Q: What does ML-HSE06 + SOC give for In0.375Ga0.625As/GaAs0.25P0.75 on Zn0.75Mg0.25S(001) (remark: this method failed a lab check)?
A: The valence band offset E_v(first layer) − E_v(second layer) is 0.66 eV.

Q: What does ML-HSE06 + SOC give for InAs0.4375P0.5625/InAs on InP(001) (remark: this method failed a lab check)?
A: The valence band offset E_v(first layer) − E_v(second layer) is -0.31 eV.

Task: estimate the ML-HSE06 + SOC result for the junction between Si1−xGex (x = 0.71875) and Si1−xGex (x = 0.96875) on a (001) Si substrate (remark: this method failed a lab check).
Answer: valence band offset E_v(first layer) − E_v(second layer) -0.27 eV

Task: estimate the ML-HSE06 + SOC result for the junction between Si0.53125Ge0.4375Sn0.03125 and In0.6875Ga0.3125As0.125P0.875 on a (001) Ge substrate (remark: this method failed a lab check).
Answer: valence band offset E_v(first layer) − E_v(second layer) 0.48 eV

Q: What does ML-HSE06 + SOC give for the junction between InxGa1−xSb (x = 0.3125) and In0.5625Al0.4375As0.5Sb0.5 on a (001) AlAs0.375Sb0.625 substrate (remark: this method failed a lab check)?
A: The valence band offset E_v(first layer) − E_v(second layer) is 0.59 eV.

Task: estimate the ML-HSE06 + SOC result for the junction between InAs1−xPx (x = 0.5625) and GaSb on a (001) GaAs substrate (remark: this method failed a lab check).
Answer: valence band offset E_v(first layer) − E_v(second layer) -1.08 eV

Q: What does ML-HSE06 + SOC give for Hg0.3125Cd0.6875S/In0.75Al0.25As on InP(001) (remark: this method failed a lab check)?
A: The valence band offset E_v(first layer) − E_v(second layer) is -0.99 eV.

Task: estimate the ML-HSE06 + SOC result for the junction between GaAs1−xPx (x = 0.5) and AlxGa1−xAs (x = 0.5625) on a (001) AlAs0.9375P0.0625 substrate (remark: this method failed a lab check).
Answer: valence band offset E_v(first layer) − E_v(second layer) 0.18 eV

Q: What does ML-HSE06 + SOC give for the junction between In0.0625Al0.875Ga0.0625N and Mg0.0625Cd0.25Zn0.6875O on a (0001) InN substrate (remark: this method failed a lab check)?
A: The valence band offset E_v(first layer) − E_v(second layer) is -0.22 eV.

Q: What does ML-HSE06 + SOC give for the junction between In0.625Ga0.375As0.875Sb0.125 and AlSb on a (001) GaAs substrate (remark: this method failed a lab check)?
A: The valence band offset E_v(first layer) − E_v(second layer) is -0.28 eV.

Task: estimate the ML-HSE06 + SOC result for the junction between AlxGa1−xN (x = 0.1875) and InxGa1−xN (x = 0.125) on a (0001) ZnO substrate (remark: this method failed a lab check).
Answer: valence band offset E_v(first layer) − E_v(second layer) -0.19 eV

Task: estimate the ML-HSE06 + SOC result for the junction between Si1−xGex (x = 0.625) and Si0.28125Ge0.65625Sn0.0625 on a (001) Si0.875Ge0.125 substrate (remark: this method failed a lab check).
Answer: valence band offset E_v(first layer) − E_v(second layer) -0.26 eV

Task: estimate the ML-HSE06 + SOC result for the junction between Al0.3125Ga0.6875As0.625Sb0.375 and AlAs1−xSbx (x = 0.5) on a (001) GaAs substrate (remark: this method failed a lab check).
Answer: valence band offset E_v(first layer) − E_v(second layer) 0.21 eV

Q: What does ML-HSE06 + SOC give for the junction between GaAs1−xSbx (x = 0.375) and ZnS1−xTex (x = 0.625) on a (001) InP substrate (remark: this method failed a lab check)?
A: The valence band offset E_v(first layer) − E_v(second layer) is 0.67 eV.

Task: estimate the ML-HSE06 + SOC result for the junction between Si0.4375Ge0.5Sn0.0625 and AlAs1−xSbx (x = 0.1875) on a (001) InP substrate (remark: this method failed a lab check).
Answer: valence band offset E_v(first layer) − E_v(second layer) 0.66 eV

Task: estimate the ML-HSE06 + SOC result for the junction between AlxGa1−xSb (x = 0.375) and AlAs1−xSbx (x = 0.5) on a (001) GaSb substrate (remark: this method failed a lab check).
Answer: valence band offset E_v(first layer) − E_v(second layer) 0.45 eV

Q: What does ML-HSE06 + SOC give for the junction between GaP1−xSbx (x = 0.0625) and In0.25Al0.3125Ga0.4375As0.25Sb0.75 on a (001) InP substrate (remark: this method failed a lab check)?
A: The valence band offset E_v(first layer) − E_v(second layer) is -0.51 eV.

Q: What does ML-HSE06 + SOC give for the junction between Al0.1875Ga0.8125As0.625P0.375 and InP on a (110) GaSb substrate (remark: this method failed a lab check)?
A: The valence band offset E_v(first layer) − E_v(second layer) is 0.41 eV.

Q: What does ML-HSE06 + SOC give for the junction between InAs1−xPx (x = 0.8125) and AlAs1−xSbx (x = 0.4375) on a (001) Al0.0625Ga0.9375Sb substrate (remark: this method failed a lab check)?
A: The valence band offset E_v(first layer) − E_v(second layer) is -0.20 eV.

Q: What does ML-HSE06 + SOC give for the junction between In0.5625Al0.1875Ga0.25As0.9375P0.0625 and In0.875Ga0.125As0.875Sb0.125 on a (001) InP substrate (remark: this method failed a lab check)?
A: The valence band offset E_v(first layer) − E_v(second layer) is -0.41 eV.

Task: estimate the ML-HSE06 + SOC result for the junction between CdS1−xTex (x = 0.625) and CdTe on a (001) CdS0.375Te0.625 substrate (remark: this method failed a lab check).
Answer: valence band offset E_v(first layer) − E_v(second layer) -0.35 eV

Task: estimate the ML-HSE06 + SOC result for the junction between In0.5625Al0.0625Ga0.375As and In0.5625Ga0.4375As0.3125P0.6875 on a (001) InP substrate (remark: this method failed a lab check).
Answer: valence band offset E_v(first layer) − E_v(second layer) 0.16 eV

Task: estimate the ML-HSE06 + SOC result for the junction between AlxGa1−xN (x = 0.875) and In0.125Al0.125Ga0.75N on a (0001) ZnO substrate (remark: this method failed a lab check).
Answer: valence band offset E_v(first layer) − E_v(second layer) -0.40 eV

Q: What does ML-HSE06 + SOC give for GaAs/Al0.5625Ga0.4375P on InP(001) (remark: this method failed a lab check)?
A: The valence band offset E_v(first layer) − E_v(second layer) is 0.53 eV.